## Cu<sub>2</sub>CdSnS<sub>4</sub> (copper cadmium tin sulphide) [I-42m], Ag incorporated on the Cd sublattice
ML-r²SCAN with HSE06 band edges results
remark: further charges may be stable
(+/0) CTL above the VBM: 0.01 eV

## Sr2Y(CO3)2F3 [P21/c], O vacancy
ML-DD-RSH-CAM results
remark: further charges may be stable
(+/0) CTL above the VBM: 5.02 eV

## Be27PoS26 [F-43m], Nb on Po's site
ML-r²SCAN with HSE06 band edges results
remark: further charges may be stable
(+/0) CTL above the VBM: 1.28 eV

## BaErAgS<sub>3</sub> [C2/m], P incorporated on the S sublattice
ML-r²SCAN with HSE06 band edges results
remark: further charges may be stable; 4f levels left out
(+/0) CTL above the VBM: 0.17 eV

## LiBaB<sub>9</sub>O<sub>15</sub> [R3c], O interstitial
ML-r²SCAN with HSE06 band edges results
remark: further charges may be stable
(+/0) CTL above the VBM: 1.09 eV

## CsTbZnSe<sub>3</sub> [Cmcm], Co incorporated on the Zn sublattice
ML-DD-RSH-CAM results
remark: further charges may be stable; 4f levels left out
(+/0) CTL above the VBM: 0.69 eV

## NaTe<sub>2</sub>O<sub>5</sub>(AsO<sub>4</sub>) [P2<sub>1</sub>2<sub>1</sub>2<sub>1</sub>], As monovacancy
ML-HSE results
remark: further charges may be stable
(+/0) CTL above the VBM: 1.61 eV

## La<sub>3</sub>AlO<sub>6</sub> [Cmc2<sub>1</sub>], Mn incorporated on the Al sublattice
ML-HSE results
remark: further charges may be stable
(+/0) CTL above the VBM: 1.90 eV

## AlSb<sub>3</sub>O<sub>9</sub> [P4/m], Zr incorporated on the Sb sublattice
ML-r²SCAN with HSE06 band edges results
remark: further charges may be stable
(+/0) CTL above the VBM: 0.38 eV

## Hf<sub>3</sub>TiO<sub>8</sub> [P-1], interstitial H atom
ML-DD-RSH-CAM results
remark: further charges may be stable
(+/0) CTL above the VBM: 3.99 eV

## Ca<sub>2</sub>Zn<sub>2</sub>O<sub>2</sub>SeS [P3m1], O monovacancy
ML-DD-RSH-CAM results
remark: further charges may be stable
(+/0) CTL above the VBM: 2.16 eV

## alpha-trimagnesium diarsenide, As monovacancy
ML-HSE results
remark: further charges may be stable
(+/0) CTL above the VBM: 1.87 eV